## VCu2Zn (I4/mmm, tetragonal)
ML-DFT (r2SCAN) results
dip position in the reflection spectrum: 540 nm